Within ML-DFT-r2SCAN, IrCoBaGe2 (space group I-4m2) is found to have a bulk modulus of 69 GPa.
amorphous Se62As21Si17 was studied in ML-r2SCAN+D3 (remark: a learned potential made the glass), where its formation energy equals -0.22 eV/atom.
Within ML-r2SCAN+rVV10, amorphous La0.56Y0.44O0.64N0.57 (remark: a learned potential made the glass) is found to have a material density of 5.62 g/cm³.
Within ML-DFT-r2SCAN, CoPd2Ta (space group I4/mmm) is found to have a plasma frequency of 3.26 eV.
The point defect P(Se) in BeCd3Se4 (space group P-43m) was studied in an ML model of the study of a defect (r2SCAN+rVV10, against HSE06's band edges, with one trapped carrier's self-interaction removed) (remark: further charges may be stable), where its defect formation enthalpy at mid-gap EF under the growth conditions most favourable to the defect equals 0.91 eV.
Within ML-r2SCAN+rVV10, TiCd2Te3 (space group Pm) is found to have a shear elastic modulus of 14.7 GPa.
Within ML-DFT-r2SCAN, Y4Sr4Ba2Sb2O17 (space group Pc) is found to have a static dielectric constant κ of 19.8.
Within ML-r2SCAN+rVV10, amorphous Si50W26B24 oxynitride with 50% N (remark: a learned potential made the glass) is found to have a formation energy of -1.72 eV/atom.
Hg2Sn21S36O8 (space group P-1) was studied in ML-r2SCAN+rVV10, where its bulk modulus equals 42.2 GPa.
Within ML-r2SCAN+rVV10, Pm-3n W(100) on Fm-3m LiF(100) (remark: this method failed a lab check) is found to have a work per unit area to separate the interface into two free surfaces of 0.68 J/m².
Within ML-DFT-r2SCAN, an isolated Ga impurity in Hf (space group P6_3/mmc) is found to have an enthalpy of solution from the pure element of -0.61 eV.
Cd4CaSr2Ba3S10 (space group R3m) was studied in ML-r2SCAN+rVV10, where its shear elastic modulus equals 24.4 GPa.